{"formula": "interface of InxGa1−xAs (x = 0.5) with In0.8125Al0.1875As0.0625P0.9375 on InP(001)", "xc": "ML-HSE06 with spin–orbit coupling", "remark": "this method failed a lab check", "valence band offset Ev(In0.5Ga0.5As) − Ev(In0.8125Al0.1875As0.0625P0.9375) [eV]": 0.46}
{"formula": "In0.0625Al0.75Ga0.1875Sb/In0.5Al0.5Sb on GaSb(001)", "xc": "ML-HSE06 with spin–orbit coupling", "remark": "this method failed a lab check", "valence band offset Ev(In0.0625Al0.75Ga0.1875Sb) − Ev(In0.5Al0.5Sb) [eV]": -0.22}
{"formula": "In0.3125Ga0.6875Sb/In0.125Al0.875As0.1875Sb0.8125 on InP(001)", "xc": "ML-HSE06 with spin–orbit coupling", "remark": "this method failed a lab check", "valence band offset Ev(In0.3125Ga0.6875Sb) − Ev(In0.125Al0.875As0.1875Sb0.8125) [eV]": 0.62}
{"formula": "interface of AlxGa1−xP (x = 0.375) with Si1−xGex (x = 0.71875) on GaAs(110)", "xc": "ML-HSE06 with spin–orbit coupling", "remark": "this method failed a lab check", "valence band offset Ev(Al0.375Ga0.625P) − Ev(Si0.28125Ge0.71875) [eV]": -0.95}
{"formula": "interface of Hg0.375Zn0.625S0.625Se0.375 with indium phosphide on GaAs(001)", "xc": "ML-HSE06 with spin–orbit coupling", "remark": "this method failed a lab check", "valence band offset Ev(Hg0.375Zn0.625S0.625Se0.375) − Ev(InP) [eV]": -0.49}
{"formula": "interface of Al0.5Ga0.5P0.6875Sb0.3125 with Si1−xSnx (x = 0.125) on Ge(110)", "xc": "ML-HSE06 with spin–orbit coupling", "remark": "this method failed a lab check", "valence band offset Ev(Al0.5Ga0.5P0.6875Sb0.3125) − Ev(Si0.875Sn0.125) [eV]": -0.18}
{"formula": "interface of Si1−xGex (x = 0.53125) with Si1−xGex (x = 0.4375) on Ge(001)", "xc": "ML-HSE06 with spin–orbit coupling", "remark": "this method failed a lab check", "valence band offset Ev(Si0.46875Ge0.53125) − Ev(Si0.5625Ge0.4375) [eV]": 0.05}
{"formula": "interface of In0.0625Ga0.9375As0.625Sb0.375 with InxGa1−xAs (x = 0.25) on InP(001)", "xc": "ML-HSE06 with spin–orbit coupling", "remark": "this method failed a lab check", "valence band offset Ev(In0.0625Ga0.9375As0.625Sb0.375) − Ev(In0.25Ga0.75As) [eV]": 0.25}
{"formula": "interface of ZnxCd1−xSe (x = 0.5) with In0.125Al0.6875Ga0.1875As0.625Sb0.375 on In0.25Al0.75As(001)", "xc": "ML-HSE06 with spin–orbit coupling", "remark": "this method failed a lab check", "valence band offset Ev(Zn0.5Cd0.5Se) − Ev(In0.125Al0.6875Ga0.1875As0.625Sb0.375) [eV]": -1.06}
{"formula": "interface of In0.1875Al0.6875Ga0.125N with InxAl1−xN (x = 0.25) on In0.0625Al0.9375N(10−10)", "xc": "ML-HSE06 with spin–orbit coupling", "remark": "this method failed a lab check", "valence band offset Ev(In0.1875Al0.6875Ga0.125N) − Ev(In0.25Al0.75N) [eV]": -0.12}
{"formula": "interface of AlxGa1−xAs (x = 0.375) with ZnS1−xSex (x = 0.875) on GaAs(001)", "xc": "ML-HSE06 with spin–orbit coupling", "remark": "this method failed a lab check", "valence band offset Ev(Al0.375Ga0.625As) − Ev(ZnS0.125Se0.875) [eV]": 0.79}
{"formula": "interface of AlAs1−xPx (x = 0.0625) with silicon on GaAs(001)", "xc": "ML-HSE06 with spin–orbit coupling", "remark": "this method failed a lab check", "valence band offset Ev(AlAs0.9375P0.0625) − Ev(Si) [eV]": -0.48}
{"formula": "interface of germanium with Si1−xGex (x = 0.0625) on AlAs0.125P0.875(110)", "xc": "ML-HSE06 with spin–orbit coupling", "remark": "this method failed a lab check", "valence band offset Ev(Ge) − Ev(Si0.9375Ge0.0625) [eV]": 0.94}
{"formula": "interface of InxGa1−xAs (x = 0.625) with GaP1−xSbx (x = 0.875) on InAs(001)", "xc": "ML-HSE06 with spin–orbit coupling", "remark": "this method failed a lab check", "valence band offset Ev(In0.625Ga0.375As) − Ev(GaP0.125Sb0.875) [eV]": -0.40}
{"formula": "interface of InxGa1−xSb (x = 0.3125) with InAs1−xPx (x = 0.5625) on In0.5625Al0.0625Ga0.375As(001)", "xc": "ML-HSE06 with spin–orbit coupling", "remark": "this method failed a lab check", "valence band offset Ev(In0.3125Ga0.6875Sb) − Ev(InAs0.4375P0.5625) [eV]": 1.12}
{"formula": "interface of In0.5625Ga0.4375As0.5P0.5 with AlAs1−xSbx (x = 0.8125) on In0.875Al0.125As(001)", "xc": "ML-HSE06 with spin–orbit coupling", "remark": "this method failed a lab check", "valence band offset Ev(In0.5625Ga0.4375As0.5P0.5) − Ev(AlAs0.1875Sb0.8125) [eV]": -0.14}
{"formula": "InAs0.3125P0.6875/In0.125Al0.875As0.375Sb0.625 on InAs(110)", "xc": "ML-HSE06 with spin–orbit coupling", "remark": "this method failed a lab check", "valence band offset Ev(InAs0.3125P0.6875) − Ev(In0.125Al0.875As0.375Sb0.625) [eV]": -0.31}
{"formula": "interface of indium phosphide with In0.8125Al0.1875As0.9375P0.0625 on GaAs(001)", "xc": "ML-HSE06 with spin–orbit coupling", "remark": "this method failed a lab check", "valence band offset Ev(InP) − Ev(In0.8125Al0.1875As0.9375P0.0625) [eV]": -0.44}
{"formula": "interface of Cd0.25Mg0.75S0.0625Se0.9375 with indium phosphide on Zn0.25Cd0.75Se(001)", "xc": "ML-HSE06 with spin–orbit coupling", "remark": "this method failed a lab check", "valence band offset Ev(Cd0.25Mg0.75S0.0625Se0.9375) − Ev(InP) [eV]": -1.08}
{"formula": "interface of ZnS1−xTex (x = 0.5) with InxAl1−xP (x = 0.3125) on Zn0.5625Mg0.4375Se(001)", "xc": "ML-HSE06 with spin–orbit coupling", "remark": "this method failed a lab check", "valence band offset Ev(ZnS0.5Te0.5) − Ev(In0.3125Al0.6875P) [eV]": 0.21}
{"formula": "interface of cadmium selenide with indium arsenide on GaSb(001)", "xc": "ML-HSE06 with spin–orbit coupling", "remark": "this method failed a lab check", "valence band offset Ev(CdSe) − Ev(InAs) [eV]": -0.78}
{"formula": "interface of In0.125Al0.0625Ga0.8125As with InxAl1−xP (x = 0.625) on GaAs(001)", "xc": "ML-HSE06 with spin–orbit coupling", "remark": "this method failed a lab check", "valence band offset Ev(In0.125Al0.0625Ga0.8125As) − Ev(In0.625Al0.375P) [eV]": 0.64}
{"formula": "interface of AlAs1−xPx (x = 0.4375) with Si0.03125Ge0.84375Sn0.125 on Si0.75Ge0.25(110)", "xc": "ML-HSE06 with spin–orbit coupling", "remark": "this method failed a lab check", "valence band offset Ev(AlAs0.5625P0.4375) − Ev(Si0.03125Ge0.84375Sn0.125) [eV]": -1.75}
{"formula": "AlSb/In0.875Al0.125As0.5P0.5 on InP(001)", "xc": "ML-HSE06 with spin–orbit coupling", "remark": "this method failed a lab check", "valence band offset Ev(AlSb) − Ev(In0.875Al0.125As0.5P0.5) [eV]": 0.70}